Surrogate-model predictions

According to estimated HSE06, Zr in place of one Ga atom next to a F_i interstitial in wurtzite GaN (remark: shallow levels aren't counted) has a ε(+1/0) above the valence band maximum of 0.24 eV. At the estimated HSE06 level, the first-neighbour pair formed by one Re atom in place of a host Al atom and one Zn atom in place of a host Al atom in alpha-Al2O3 (space group R-3c) (remark: shallow levels aren't counted) shows a transition level above valence band (-2/-3) of 7.82 eV. According to surrogate HSE06, the W-on-Zr substitution as a nearest neighbour of substitutional Nb on the Zr site in monoclinic ZrO2 has a charge-conserving binding energy for Nb_Zr(+1) + W_Zr(+2) → Nb_Zr–W_Zr(+3) of -0.14 eV. According to ML-estimated HSE06, Se on the O site paired with Ta substituting for Hf in baddeleyite-type HfO2 has a binding energy of the 0 complex of 0.4 eV. At the surrogate HSE06 level, a missing beryllium atom beside bromine at an oxygen site in wurtzite BeO (remark: shallow levels aren't counted) shows a charge transition level (+3/+2) below the conduction band minimum of 9.14 eV. At the ML-HSE06 level, Y occupying one Si site paired with the La-on-Si substitution at nearest-neighbour distance in orthorhombic Si2N2O (remark: shallow levels aren't counted) shows a transition level above valence band (-1/-2) of 2.58 eV. According to surrogate HSE06, Ge on the Ti site paired with a Na atom at an interstitial site in anatase TiO2 has a complex binding energy, Ge_Ti(0) + Na_i(+1) → Ge_Ti–Na_i(+1) of 0.11 eV. At the ML-HSE06 level, the Sb-on-C substitution paired with P occupying one C site at nearest-neighbour distance in cubic diamond (C) shows a binding energy (positive if they attract) (Fermi level at the valence band's top) of -3.35 eV.